Approximate values from a learned model for known or invented materials.

At the ML-DFT-r2SCAN level, B8CoNi7 [R-3] shows a bulk elastic modulus of 272 GPa.
At the ML-DFT-r2SCAN level, the (001) face of Ag3O2Zn [Pc] shows a vacuum work function of 4.97 eV.
According to ML-r2SCAN+rVV10, Na(110) in contact with Ti-ended Ti3SiC2(0001) (remark: this method failed a lab check) has an interfacial work of separation of 1.41 J/m2.
According to ML-r2SCAN+U, In31O48Sc [R3] (for T = 300 K) has a κL (isotopically pure) of 8.6 W/mK.
According to ML-DFT-r2SCAN, Ba7CuPd [I4mm] has an αV/3 at 300 K of 18.4 ×10⁻⁶ K⁻¹.
At the ML model of a dielectric-dependent hybrid with spin–orbit coupling level, the Sr0.5Pb0.5TiO3–BaZrO3 heterointerface, strained to BaZrO3 (001) (remark: this method failed a lab check) shows a barrier height for electrons going from Sr0.5Pb0.5TiO3 to BaZrO3 of 1.60 eV.
At the ML-r2SCAN+rVV10 level, amorphous Ni41Si33Ti26 oxide (remark: a learned potential made the glass) shows a Young's modulus of 89 GPa.
At the ML-DFT-r2SCAN level, amorphous As18In7Se75 (remark: a learned potential made the glass) shows a low-frequency dielectric constant of 12.0.
According to ML-r2SCAN+rVV10 with HSE06 band edges, Au(001) in contact with CaO(001) has a φBn of 3.43 eV.
At the ML-DFT-r2SCAN level, a dilute Mn solute in Au [Fm-3m] shows an impurity solution energy relative to its pure element of -0.88 eV.
According to ML-DFT-r2SCAN, Ba in dilute solid solution in Cu [Fm-3m] has an impurity solution energy relative to its pure element of 4.31 eV.
At the ML-r2SCAN with HSE06's shift level, a-SiBaHfLaOx (Si:Ba:Hf:La = 59:21:11:9) (remark: a learned potential made the glass; this method failed a lab check) shows a predicted Tauc optical gap of 6.30 eV.
According to ML-r2SCAN with HSE06 band edges, the point defect V_As in As3Ga5S3 [Pmm2] (defect formation energy minimized over growth conditions) (remark: further charges may be stable) has a defect formation energy E^f for a mid-gap Fermi level of 2.47 eV.
According to ML-r2SCAN+rVV10 with HSE06 band edges, RuAl(110) in contact with LiNbO3(11−20) has a φBn of 1.06 eV.
At the ML-r2SCAN+rVV10 level, Mg12Hg3PdS15O [I-4m2] shows a bulk elastic modulus of 65 GPa.
According to ML-DFT-HSE06, CdC10N2H8Br2 [Cmmm] has a predicted Eg of 2.93 eV.
At the ML-r2SCAN+rVV10 with HSE06 band edges level, the point defect Cl_S in AlAsSZn [I212121] (defect formation energy minimized over growth conditions) (remark: further charges may be stable) shows a defect formation energy E^f for a mid-gap Fermi level of 0.65 eV.
At the ML-DFT-r2SCAN level, Ag2B2Se5 [C2/c] shows a high-frequency relative permittivity of 10.1.
At the ML-DFT-r2SCAN level, Cu with Ge in solid solution (500 K) shows a grain boundary segregation free energy of -0.39 eV.
At the ML-r2SCAN+rVV10 level, S4Sn3Sr [R-3m] (for T = 300 K) shows a κL (isotopically pure) of 1.16 W/mK.
At the ML-DFT-r2SCAN level, Y2SnO2S3 [Pnma] shows an effective mass of a hole (m*h) of 1.15 m_0.
At the ML-DFT-r2SCAN level, the germanium–sulfur anti-site defect pair in thio-LISICON GeLi4S4 (charge: 0) shows a site-exchange energy for two neighboring atoms of 4.43 eV.
According to ML-r2SCAN+rVV10, melt-quenched amorphous aluminum silicon hafnium oxynitride (Al0.62Si0.2Hf0.18O1.188N0.335) (remark: a learned potential made the glass) has a formation energy per atom (E_form) of -2.79 eV atom⁻¹.
According to ML-DFT-r2SCAN, Mn3Sr on amorphous SiO2 (remark: a learned potential made the glass; this method failed a lab check) has an effective metal work function of 2.92 eV.